Machine-learning estimates, not calculations

ML-r²SCAN+rVV10 predicts that Fm-3m Au(100) on Fm-3m DyH2(111) has a W_sep of 2.42 J/m2.

ML-r²SCAN+rVV10 gives cubic lanthanum dihydride (111) covered by hexagonal beryllium(10-11) a W_sep of 1.87 J/m2.

ML-r²SCAN+rVV10 gives P63/mmc Ti2AlN(0001) on R3m BaTiO3(11-20) (remark: this method failed a lab check: work of separation) a W_sep of 2.57 J/m2.

ML-r²SCAN+rVV10 gives orthorhombic Ba2ZnAs2(010) covered by tetragonal BaNb7O9(001) (remark: this method failed a lab check: work of separation) a W_sep of 0.82 J/m2.

ML-r²SCAN+rVV10 gives I41/amd WB(001) on P63/mmc Zr(10-10) a W_sep of 4.76 J/m2.

ML-r²SCAN+rVV10 gives skutterudite iridium triarsenide (110) covered by cubic sodium bromide (110) a W_sep of 0.69 J/m2.

ML-r²SCAN+rVV10 predicts that hexagonal magnesium telluride (10-10) covered by orthorhombic dimolybdenum carbide (010) (remark: this method failed a lab check: work of separation) has a W_sep of 1.7 J/m2.

ML-r²SCAN+rVV10 predicts that Pa-3 PdAs2(110) on I4/mmm Bi2O2Se(103) (remark: this method failed a lab check: work of separation) has a W_sep of 0.71 J/m2.

ML-r²SCAN+rVV10 predicts that orthorhombic Ca3GeO(110) covered by trigonal silicon ditelluride (0001) (remark: this method failed a lab check: work of separation) has a W_sep of 1.44 J/m2.

ML-r²SCAN+rVV10 gives rhombohedral nickel subsulfide (01-12) covered by fcc aluminum(100) a W_sep of 2.94 J/m2.

ML-r²SCAN+rVV10 predicts that cubic LaRh2(110) covered by fluorite-type nickel disilicide (110) has a W_sep of 3.34 J/m2.

ML-r²SCAN+rVV10 predicts that P6/mmm HfB2(11-20) on Fd-3m Ge(100) (remark: this method failed a lab check: work of separation) has a W_sep of 2.6 J/m2.

ML-r²SCAN+rVV10 predicts that cubic YPt3(110) covered by cubic iron rhodium (110) has a W_sep of 4.38 J/m2.

ML-r²SCAN+rVV10 predicts that tetragonal lanthanum copper oxysulfide (001) covered by cubic titanium nickel tin (110) has a W_sep of 2.37 J/m2.

ML-r²SCAN+rVV10 gives tetragonal tetrapalladium sulfide (110) covered by rhombohedral diyttrium carbide (0001) a W_sep of 3.66 J/m2.

ML-r²SCAN+rVV10 gives B2 HoRh(111) covered by monoclinic titanium monoxide (20-1) a W_sep of 2.92 J/m2.

ML-r²SCAN+rVV10 predicts that hexagonal hafnium(10-10) covered by tetragonal titanium trialuminide (112) has a W_sep of 3.48 J/m2.

ML-r²SCAN+rVV10 predicts that kesterite CZTS(100) covered by cubic TaIr3(100) (remark: this method failed a lab check: work of separation) has a W_sep of 3.04 J/m2.

ML-r²SCAN+rVV10 gives trigonal germanium dioxide (10-10) covered by orthorhombic cobalt digermanide (201) (remark: this method failed a lab check: work of separation) a W_sep of 2 J/m2.

ML-r²SCAN+rVV10 gives tetragonal tungsten monoboride (001) covered by tetragonal TiAlN2(110) [rock salt (100)] a W_sep of 2.12 J/m2.

ML-r²SCAN+rVV10 gives I-42d ZnSiAs2(100) on P4/nmm CaHCl(001) a W_sep of 0.29 J/m2.

ML-r²SCAN+rVV10 gives trigonal beryllium fluoride (10-10) covered by cubic hafnium dodecaboride (111) (remark: this method failed a lab check: work of separation) a W_sep of 1.23 J/m2.

ML-r²SCAN+rVV10 gives tetragonal barium orthostannate (001) covered by fcc silver(110) (remark: this method failed a lab check: work of separation) a W_sep of 0.93 J/m2.

ML-r²SCAN+rVV10 predicts that fcc silver(110) covered by monoclinic niobium diarsenide (20-1) has a W_sep of 1.77 J/m2.